ML-r²SCAN+rVV10 predicts that Be2MgSi2 [P-3m1, No. 164] has a shear modulus of 35.1 GPa.